Estimated by a model fitted to DFT

Si3N4 (P63/m), Zn migration by the interstitial mechanism, β-phase, charge 0 by ML-r2SCAN meta-GGA → migration barrier 0.14 eV
LaAlO3 (R-3c), Re migration by the interstitial mechanism, rhombohedral, charge +3 by ML-r2SCAN meta-GGA → migration barrier 2.05 eV
AlAs (F-43m), Ru migration by the interstitial mechanism, zinc-blende, charge +2 by estimated r2SCAN meta-GGA → migration barrier 1.48 eV
α-quartz GeO<sub>2</sub> (P3<sub>1</sub>21, trigonal), W<sub>i</sub> migration, q = +4 by ML-r2SCAN meta-GGA → migration barrier 1.44 eV
BN (P63/mmc), K migration by the interstitial mechanism, hexagonal, charge +1 by ML-estimated r2SCAN meta-GGA → migration barrier 0.29 eV
3C-SiC (F-43m, cubic), migration of the Zn<sub>Si</sub>–V<sub>Si</sub> pair, q = -1 by ML-predicted r2SCAN meta-GGA → migration barrier 3.89 eV
bulk 2H-WS<sub>2</sub> (P6<sub>3</sub>/mmc, hexagonal), interstitial vanadium diffusion, q = +1 by ML-r2SCAN meta-GGA → migration barrier 1.13 eV
Si, Ta<sub>i</sub> migration, q = -1 by ML-r2SCAN meta-GGA → migration barrier 2.31 eV
HfO2 (Pca21), Cd migration by the interstitial mechanism, polar orthorhombic, charge 0 by ML-r2SCAN meta-GGA → migration barrier 1.44 eV
bulk 2H-WSe<sub>2</sub> (P6<sub>3</sub>/mmc, hexagonal), Pd<sub>i</sub> migration, q = 0 by ML-r2SCAN meta-GGA → migration barrier 1.07 eV
CdTe, migration of the Ge<sub>Cd</sub>–V<sub>Cd</sub> pair, q = -2 by ML-HSE06 hybrid DFT → migration barrier 1.63 eV
ZnTe, migration of the As<sub>Te</sub>–V<sub>Te</sub> pair, q = +1 by ML-estimated HSE06 hybrid DFT → migration barrier 1.6 eV
diamond-cubic C (Fd-3m, cubic), migration of the Nb<sub>C</sub>–V<sub>C</sub> pair, q = +2 by surrogate r2SCAN meta-GGA → migration barrier 9.31 eV
GaSb (F-43m), Hf migration by the vacancy mechanism, zinc-blende, on Ga's site, paired with a vacancy of Ga, charge 0 by surrogate r2SCAN meta-GGA → migration barrier 1.83 eV
zinc-blende ZnS (F-43m, cubic), migration of the Ge<sub>Zn</sub>–V<sub>Zn</sub> pair, q = 0 by ML-estimated r2SCAN meta-GGA → migration barrier 1.8 eV
bixbyite Y<sub>2</sub>O<sub>3</sub> (Ia-3, cubic), Pd<sub>i</sub> migration, q = +1 by estimated r2SCAN meta-GGA → migration barrier 0.92 eV